Machine-learning estimates, not calculations

- cubic Nb₃Pt (110)/cubic Li₂Se (110): ML-estimated r²SCAN+rVV10 (remark: this method failed a lab check: work of separation) separation work 1.5 J/m^2
- orthorhombic YSi (001)/hexagonal ScB₂ (10-11): ML-estimated r²SCAN+rVV10 separation work 2.1 J/m^2